Estimated by a model fitted to DFT

1. Pd3S(111)/RbTmS2(10-14) interface: ML-r²SCAN+rVV10 (remark: this method failed a lab check: work of separation) ideal work of separation 1.2 J/m²
2. LaZn(110)/cubic CdSe(110) interface: ML-r²SCAN+rVV10 (remark: this method failed a lab check: work of separation) ideal work of separation 1.5 J/m²
3. Fe(110) deposited on TaN-terminated TaN(11−21) (ε-TaN structure): ML-r²SCAN+rVV10 (remark: this method has passed no lab check, and failed one on pairs that react) ideal work of separation 3.5 J/m²
4. Tl(10-11)/RuB2(110) interface: ML-r²SCAN+rVV10 ideal work of separation 1.6 J/m²
5. Hf2Si(101)/YN(100) interface: ML-r²SCAN+rVV10 (remark: this method failed a lab check: work of separation) ideal work of separation 1.5 J/m²
6. BaZrO3(100)/ZrCoBi(110) interface: ML-r²SCAN+rVV10 ideal work of separation 1.7 J/m²
7. VNi3(001)/ZrGe(001) interface: ML-r²SCAN+rVV10 ideal work of separation 3.4 J/m²
8. Co2B(101)/Cu15Si4(110) interface: ML-r²SCAN+rVV10 ideal work of separation 3.8 J/m²
9. Pnma ZrPtGe(001) on P42/mnm MgTa2O6(100): ML-r²SCAN+rVV10 (remark: this method failed a lab check: work of separation) ideal work of separation 1.2 J/m²
10. Rb2Se(110)/ZrGeTe4(010) interface: ML-r²SCAN+rVV10 ideal work of separation 0.3 J/m²
11. Pt(111) on ThO2(110) (fluorite structure): ML-r²SCAN+rVV10 (remark: this method failed a lab check: a work of adhesion's change between two substrates) ideal work of separation 1.3 J/m²
12. P63/mmc Mg(10-11) on P21/c MoO2(10-1): ML-r²SCAN+rVV10 ideal work of separation 2.4 J/m²